Estimates from a network trained on simulations for materials that may not exist.

formula, symmetry, system, method, remark, result
rhombohedral Y4Mg6Sc2Zn3Ge9O36, "R-3, #148", -, ML-HSE06, -, ε_inf 3.48
monoclinic C2H2N8O3Pb(010), "C2/c, #15", -, ML-r2SCAN, -, γ_surf 0.23 J/m^2
tetragonal CoZn2In, "P42/mnm, #136", -, ML-r2SCAN, -, formation enthalpy 0.02 eV atom⁻¹
cubic La2Hf2O7(111), "Fd-3m, #227", from the bulk band edges, ML-r2SCAN, -, VBM depth below vacuum 5.76 eV
rhombohedral RbCrO2, "R-3m, #166", N incorporated on the O sublattice, ML-HSE06, further charges may be stable, trap level E_t − E_v (+/0) 0.64 eV
SrTi0.75Hf0.25O3–Ag0.5K0.5NbO3 heterointerface on LaGa0.75Sc0.25O3(001), -, -, an ML model of a dielectric-dependent hybrid + SOC, this method failed a lab check, valence-band offset (SrHf0.25Ti0.75O3 minus K0.5Ag0.5NbO3) -0.51 eV
amorphous Ni53Ge40Hf7, -, -, ML-r2SCAN, a learned potential made the glass, material density 8.78 g/cm^3
CdZn3Se4, Pmn21, Se on Cd's site, ML-r2SCAN+rVV10 with HSE06 band edges, further charges may be stable, trap level E_t − E_v (+/0) 0.45 eV
Li4Ca3P4, Immm, -, ML-HSE06, -, estimated bandgap 0.54 eV
CuAu(101) on NaTaO3(001) (orthorhombic perovskite structure), -, -, ML-r2SCAN+rVV10, this method failed a lab check, work of separation W_sep 0.73 J/m^2
β-Ga1.25Al0.75O3–β-Ga0.75Al1.25O3 heterointerface on β-AlGaO3(−201), -, -, an ML model of a dielectric-dependent hybrid + SOC, this method failed a lab check, valence-band offset (β-Al0.75Ga1.25O3 minus β-Al1.25Ga0.75O3) 0.18 eV
orthorhombic TaTiC(112), "Pmmm, #47", -, ML-r2SCAN, -, γ_surf 2.59 J/m^2
InP–Zn0.25Cd0.125Mg0.625Se heterointerface on InP(001), -, -, ML-HSE06 + SOC, this method failed a lab check, conduction-band offset (Zn0.25Cd0.125Mg0.625Se minus InP) 0.50 eV
LiGe3S4, Pbca, -, ML-r2SCAN+rVV10, without LO-TO splitting, highest phonon wavenumber at q = 0 (without LO–TO splitting) 415 1/cm
triclinic Y6CrZn2S14, "P1, #1", -, ML-r2SCAN+rVV10, -, electron effective mass m* 5.8 m_0
trigonal Re2SiP2, "P31m, #157", -, ML-r2SCAN, -, compression modulus 221 GPa
A15 Nb3Te (110)/zinc-blende BN (110) interface, -, -, ML-r2SCAN+rVV10 with HSE06 band edges, this method failed a lab check, E_c − E_F at the interface 3.05 eV
trigonal Cs2Cr2HAsO10, "P32, #145", -, ML-r2SCAN, -, m_h 39 m_0
orthorhombic MnAg3Ru5Pt, "Immm, #71", -, ML-r2SCAN, -, shear modulus 75 GPa
triclinic C18H20Cu2I2As2O4S2(10-1), "P-1, #2", from the bulk band edges, ML-r2SCAN+rVV10, -, VBM depth below vacuum 4.56 eV
tetragonal Ir4Sn, "I4/m, #87", -, ML-r2SCAN, -, Drude plasma frequency calculated with r2SCAN 3.82 eV
triclinic As13H16N2S, "P-1, #2", -, ML-HSE06, -, estimated bandgap 2.08 eV
hexagonal Hf5MgPb3, "P63/mcm, #193", -, ML-r2SCAN, -, estimated bandgap 0.00 eV
MgCoF5, C2/c, -, ML-r2SCAN+U and HSE06, -, ε_inf 2.32